crystal, symmetry, system, method, remark, result
ZrNCl monolayer contacted by TiN(110), -, -, ML-r²SCAN+rVV10 with HSE06 band edges, this method failed a lab check, Schottky barrier Φn -0.2 eV
cubic Sc3Se4, I-43d, "neutral scandium vacancy, in the scandium-rich limit", ML-r²SCAN+rVV10, -, defect formation energy 0.4 eV
two-layer Bi4Te3Se3 slab, -, -, ML-r²SCAN+rVV10, this method failed a lab check, work of adhesion 0.29 J m-2
orthorhombic AgGaHfTe4, Imma, (011) facet, ML-r²SCAN+rVV10, -, surface energy σ 0.4 J m-2
orthorhombic Li7AuN2, Cmmm, (100) facet, ML-RPBE, -, CO adsorption energy (RPBE) -0.9 eV
amorphous GaSiSe (atomic ratio Ga:Si:Se = 37:5:58), -, -, ML-r²SCAN+D3, a learned potential made the glass, ΔE_form -0.6 eV atom⁻¹
W(110) on HfC(001), -, -, ML-r²SCAN+rVV10, this method failed a lab check, interfacial work of separation 3.6 J m-2
cubic Zn2Sn3O8, P4332, -, "ML-HSE06, on the structure from r²SCAN", -, high-frequency dielectric constant (HSE06) 3.6
tetragonal Ac2MnC2BrN2, I41/amd, "neutral nitrogen vacancy, in the nitrogen-rich limit", ML-r2SCAN, -, defect formation energy 3.1 eV
"amorphous Ge–Si–B–O (14 at.% Ge, 10.5 at.% Si, 10.5 at.% B and 64.9 at.% O)", -, -, ML-r²SCAN+rVV10, a learned potential made the glass, Young modulus 43 GPa
two-layer Ta3GeI7 slab, -, -, ML-r²SCAN+rVV10, this method failed a lab check, work of adhesion 0.25 J m-2
cubic CoAl12, Im-3, "V(Al) migration, path: the easiest", ML-r²SCAN on a learned potential's paths, -, barrier height for migration 0.6 eV
tetragonal La4Zn9Pd5Ru2, P-4m2, -, ML-r2SCAN, -, direction-averaged coefficient of linear thermal expansion (CLTE) at room temperature 13 ppm/K
monoclinic InAg2SbS8, P2/c, -, ML-r2SCAN, -, shear modulus G 17 GPa
P-4m2 InGaSb2(100) [zincblende (110)] on P3221 SiO2(10-10), -, -, ML-r²SCAN+rVV10 with HSE06 band edges, -, hole barrier from the film into the substrate 4.1 eV
monoclinic SrCaSnSe2S2, Pc, "single Ca ↔ Sn site swap, charge: 0", ML-r2SCAN, -, formation energy of a close antisite pair 2.3 eV
tetragonal Cs3Tl(SO4)2, I41/amd, -, ML-r2SCAN, -, hole eff. mass 2.1 m₀
BaSi/AlN(10-10) interface, -, -, ML-r2SCAN, -, interfacial energy per unit area (γ_int) 1.7 J m-2
rhombohedral La26Ru3Rh16, R-3m, -, ML-r2SCAN, -, shear modulus G 18 GPa
O solute in Ta at 800 K, -, -, ML-r2SCAN, -, segregation free energy at grain boundaries (ΔF_seg) -1.3 eV
orthorhombic TaCoSi, Cmcm, (110) facet, ML-RPBE, -, oxygen adsorption energy calculated with the RPBE functional -1.5 eV
monoclinic BiCuF5, C2/c, -, ML-r²SCAN and HSE06, -, εs 13
FeRu3Si4, Im-3m, (411) surface, ML-RPBE, -, hydrogen adsorption energy calculated with the RPBE functional -0.1 eV
KNbO3–LaAl0.5Ga0.5O3 heterointerface on a (001) Ba0.5Ca0.5ZrO3 substrate, -, -, an ML model of a dielectric-dependent hybrid with spin–orbit coupling, this method failed a lab check, hole barrier from the first layer into the second layer 0.2 eV